Estimated by a model fitted to DFT

Calculations on Cmcm SnSe(010) on Pnma SrH2(011) with ML-predicted r²SCAN+rVV10 yield a work of separation W_sep of 0.59 J/m^2. Calculations on R-3c LaCuO3(11-20) on Pnma Pd3B(001) with ML-predicted r²SCAN+rVV10 yield a work of separation W_sep of 2.49 J/m^2.